# Learned estimates of DFT results for possibly hypothetical materials

ML-DD-RSH-CAM predicts that a Cu interstitial (Cu(i)) in potassium tetrathionate (Cc) (remark: further charges may be stable) has a (0/-) defect level above the top of the valence band of 5.47 eV.